Surrogate-model predictions for real and hypothetical materials (not calculations).

Within ML-r2SCAN meta-GGA, a film of LaSi on 3C-SiC(001) is found to have an interfacial energy of 1.7 J m⁻². Within ML-r2SCAN meta-GGA, orthorhombic InCo5Mg2B2 [Pmm2] is found to have an unscreened plasma frequency of 2.3 eV.